Crystal  Symmetry  Theory  Pugh's ductility index (B/G)
Sr2V2InRhO9  P21/c  ML-r2SCAN meta-GGA  2.41
LiAlH5As3O12  Cc  ML-r2SCAN meta-GGA  1.62
Ba5Sr5CaYIr4  Immm  ML-r2SCAN meta-GGA  1.82
Ti3MnMg4  Cm  ML-r2SCAN meta-GGA  1.76
NiTe2Pd  P42/mmc  ML-r2SCAN meta-GGA  4.60
ZrPdRhSc  F-43m  ML-r2SCAN meta-GGA  4.38
AcBiTe3  R3m  ML-r2SCAN+rVV10  1.83
Mn3Ni3Si2  P4mm  ML-r2SCAN meta-GGA  2.09
Ru5Al4Ge  P4/mmm  ML-r2SCAN meta-GGA  1.95
Ti2VAu4  C2/m  ML-r2SCAN meta-GGA  2.77
Zr2In3Si3Te3  Immm  ML-r2SCAN+rVV10  1.66
MnPd4AuGa2  I4/mmm  ML-r2SCAN meta-GGA  3.58
PdRh7  Fm-3m  ML-r2SCAN meta-GGA  1.89
Zr4PtAg  P4/mmm  ML-r2SCAN meta-GGA  2.63
CaNi4Mg6  I-42m  ML-r2SCAN meta-GGA  2.36
Sc18In15Ag4Sn6Au5  I4mm  ML-r2SCAN meta-GGA  1.89
Ta3V3Ga4  Amm2  ML-r2SCAN meta-GGA  1.69
CuGa3V4O16  P2/m  ML-r2SCAN+U  1.79
Cu3AuIn  Imma  ML-r2SCAN meta-GGA  4.13
Zr3NbO2C2  P3m1  ML-r2SCAN meta-GGA  1.81
TeTa(PO4)3  P-421c  ML-r2SCAN meta-GGA  1.74
SiV4Se8  I-4m2  ML-r2SCAN meta-GGA  1.57
Nd16Y24Si3Sn2P15Se20  Cmmm  ML-r2SCAN meta-GGA  1.63
Ba6Ru5Sn  Immm  ML-r2SCAN meta-GGA  2.44